Surrogate-model predictions

{"compound": "4H-SiC", "system": "nearest-neighbour pair of F occupying one C site and Pd at a site normally held by C", "method": "ML-predicted HSE06", "remark": "shallow levels aren't counted", "(+1/0) level measured from the valence band maximum [eV]": 1.72}
{"compound": "α-Al2O3", "space_group": "R-3c", "system": "complex of a Na atom at an interstitial site and interstitial Na", "method": "ML-estimated HSE06", "remark": "shallow levels aren't counted", "+2/0 charge-state transition energy above the VBM [eV]": 6.84}
{"compound": "Hf0.5Zr0.5O2 in hafnia's polar orthorhombic form, with Hf and Zr in alternate (001) planes", "system": "Ba_Zr-Re_Zr complex", "method": "estimated HSE06", "remark": "shallow levels aren't counted", "transition level above valence band (-4/-5) [eV]": 5.34}
{"compound": "monoclinic HfO2", "space_group": "P21/c", "system": "complex of an As_Hf substitution and a vacant Hf site", "method": "estimated HSE06", "remark": "shallow levels aren't counted", "thermodynamic -5/-7 level above the valence band [eV]": 5.57}
{"compound": "wurtzite GaN", "space_group": "P63mc", "system": "K_Ga-V_N complex", "method": "surrogate HSE06", "remark": "shallow levels aren't counted", "+1/-1 charge-state transition energy above the VBM [eV]": 1.51}
{"compound": "wurtzite AlN", "system": "S on N's site next to interstitial Li", "method": "ML-HSE06", "remark": "shallow levels aren't counted", "+1/0 level relative to the VBM [eV]": 4.73}
{"compound": "zinc-blende BAs", "system": "K on B's site next to P on B's site", "method": "surrogate HSE06", "remark": "shallow levels aren't counted", "transition level above valence band (+2/+1) [eV]": 0.28}
{"compound": "monoclinic ZrO2", "system": "As on O's site next to interstitial Li", "method": "ML-predicted HSE06", "remark": "shallow levels aren't counted", "transition level above valence band (+6/+4) [eV]": 1.7}